Machine-learning estimates, not calculations

surrogate HSE06 gives substitutional Mo on the Hf sublattice paired with a Mn interstitial in monoclinic HfO2 (space group P21/c) a reaction energy gain for Mo_Hf(0) + Mn_i(-1) → Mo_Hf–Mn_i(-1) of 0.74 eV. estimated HSE06 gives Zr occupying one Ga site directly beside the N_As substitutional defect in zinc-blende GaAs an energy gain upon N_As(0) + Zr_Ga(+1) + 2 e⁻ → N_As–Zr_Ga(-1) of 0.57 eV. surrogate HSE06 gives Ba at a site normally held by Ga in the first coordination shell of one O atom in place of a host P atom in zinc-blende GaP a binding energy (positive if they attract) (Ba_Ga(-1) + O_P(-1) → Ba_Ga–O_P(-2)) of 1.16 eV. estimated HSE06 gives the nearest-neighbour configuration of the Ag_W substitutional defect and a single Sc atom replacing W in 2H-WSe2 a binding energy (positive if they attract) (Fermi level at mid-gap) of 0.44 eV. estimated HSE06 predicts that a complex of F substituting for O and an extra, interstitial Li atom in alpha-quartz SiO2 (space group P3221) (remark: shallow levels aren't counted) has a +2/0 level relative to the VBM of 3.75 eV. ML-HSE06 gives the nearest-neighbour configuration of a single N interstitial and Cu substituting for Ga in wurtzite GaN (space group P63mc) (remark: shallow levels aren't counted) a transition level for +2/+1 relative to the VBM of 0.31 eV. surrogate HSE06 predicts that the nearest-neighbour pair of an extra Li atom between lattice sites and Ta at a site normally held by B in cubic BAs (remark: shallow levels aren't counted) has a +2/+1 level, VBM-referenced of 0.66 eV. ML-estimated HSE06 predicts that Nb on Al's site next to interstitial O in α-Al2O3 (remark: shallow levels aren't counted) has a thermodynamic charge transition level (-1/-2) from the valence band of 6.16 eV.